Task: estimate the ML-r2SCAN result for trigonal Cu₈YLi₃ (space group P3m1).
Answer: shear modulus G 34.7 GPa

Task: estimate the ML-r2SCAN+rVV10 result for Tb2S (space group P-3m1) (remark: 4f levels left out).
Answer: predicted electronic band gap 0.00 eV

Task: estimate the ML-HSE06 result for a Tb dopant on a Ba site in trigonal Bi₂Mg₂Ba (space group P3̄m1) (remark: further charges may be stable; 4f levels left out).
Answer: (0/+1) level relative to the valence band maximum 1.12 eV

Task: estimate the ML-r2SCAN result for tetragonal CdSiHgGeP₄ (space group P4).
Answer: static k value 15.1

Q: What does ML-r2SCAN give for Co₃In/a-ZrO₂ (remark: a learned potential made the glass; this method failed a lab check)?
A: The effective work function is 4.11 eV.

Task: estimate the ML-r2SCAN result for rhombohedral Rh₃Sm₂Ge (011̄8) (space group R3̄m).
Answer: E_surf 1.50 J m⁻²

Q: What does ML-r2SCAN+rVV10 with HSE06 band edges give for Pm-3m MgPd(110) on Pmn21 Cu2CdSiSe4(010) (remark: this method failed a lab check)?
A: The Schottky barrier height for electrons is 0.39 eV.

Q: What does ML-PBEsol give for monoclinic Nb₄As₃ (space group C2/m)?
A: The bulk modulus is 169 GPa.

Task: estimate the ML-r2SCAN result for cubic SnIn₃Pd₂ (1 1 0) (space group Pn3̄m).
Answer: E_surf 0.82 J m⁻²

Q: What does ML-HSE06 give for MgCrZr2N4 (space group I4/mmm)?
A: The predicted electronic band gap is 0.00 eV.

Task: estimate the ML-r2SCAN+rVV10 result for non-crystalline 53.8SiO₂-38.7MgO-7.5Na₂O (mol%) (remark: a learned potential made the glass).
Answer: E_form -2.92 eV atom⁻¹

Q: What does ML-r2SCAN+rVV10 with HSE06 band edges give for P21/c HfO2(10-1) on F-43m GaN(110)?
A: The band offset VBM(HfO₂) − VBM(GaN) is -1.22 eV.

Q: What does ML-r2SCAN give for tetragonal BeNbSi (space group I4̄2d)?
A: The ΔHf is -0.37 eV atom⁻¹.

Q: What does ML-r2SCAN give for Nb in Al at 700 K?
A: The intergranular segregation free energy is -0.37 eV.

Q: What does ML-r2SCAN+rVV10 give for bilayer MnGa2Se4 (remark: this method failed a lab check)?
A: The reversible work of separation per unit interface area is 0.268 J m⁻².

Task: estimate the ML-r2SCAN result for K2MoO2F4 (space group Ama2).
Answer: CBM effective mass 13.2 m0